Surrogate-model predictions

InGaZnO4 (P2/m), Ag on Zn's site next to Ti on Zn's site, an ordered alloy
functional: ML-estimated hybrid DFT (HSE06)
binding energy for Ag_{Zn}⁻ + Ti_{Zn}²⁺ ⇌ (Ag_{Zn}-Ti_{Zn})⁺ (positive means attraction): 0.81 eV

wurtzite GaN (No. 186), pair made of a substitutional Cd impurity at the Ga site and interstitial N
functional: ML-estimated hybrid DFT (HSE06)
binding energy for Cd_{Ga}⁻ + N_{i}⁰ ⇌ (Cd_{Ga}-N_{i})⁻ (positive means attraction): 0.18 eV

corundum (Al2O3), pair made of a substitutional Cl impurity at the O site and a Na interstitial
functional: estimated hybrid DFT (HSE06)
binding energy for neutral pair from neutral constituents (positive means attraction): 2.03 eV

zinc blende Si0.5Ge0.5, pair made of a substitutional Ta impurity at the Si site and an O interstitial, ordered alloy
functional: surrogate hybrid DFT (HSE06)
binding energy for Ta_{Si}⁰ + O_{i}⁰ ⇌ (Ta_{Si}-O_{i})⁰ (positive means attraction): 0.42 eV

ordered Hf0.5Zr0.5O2 (No. 7), pair made of a substitutional Mn impurity at the Zr site and a Cu interstitial, ordered alloy
functional: surrogate hybrid DFT (HSE06)
remark: shallow levels aren't counted
ε(2+/3+) − Ev: 0.68 eV

diamond cubic Si (No. 227), pair made of a substitutional Zn impurity and a N interstitial
functional: ML-estimated hybrid DFT (HSE06)
remark: shallow levels aren't counted
Ec − ε(-/0): 0.66 eV

2H-WSe2 (No. 194), pair made of a substitutional In impurity at the W site and a substitutional Sb impurity at the W site
functional: ML-hybrid DFT (HSE06)
remark: shallow levels aren't counted
acceptor ionization energy (-/0): 0.15 eV

monoclinic ZrO2 (No. 14), pair made of a substitutional La impurity at the Zr site and a Cr interstitial
functional: estimated hybrid DFT (HSE06)
remark: shallow levels aren't counted
ε(2-/-) − Ev: 4.96 eV

zinc-blende ZnS (F-43m), Al on Zn's site next to Hf on Zn's site
functional: ML-predicted hybrid DFT (HSE06)
remark: shallow levels aren't counted
ε(2+/3+) − Ev: 2.08 eV

3C-SiC (No. 216), S_{i} diffusion, singly positive
functional: estimated DFT (r2SCAN)
migration barrier: 1.84 eV

β-Ga2O3, pair made of a substitutional Sn impurity at the Ga site and a K interstitial
functional: surrogate hybrid DFT (HSE06)
binding energy for Fermi level at the host's own trapped hole's level (positive means attraction): -0.38 eV

rutile GeO2 (P42/mnm), Ca on Ge's site next to Hf on Ge's site
functional: estimated hybrid DFT (HSE06)
remark: shallow levels aren't counted
ε(+/2+) − Ev: 0.02 eV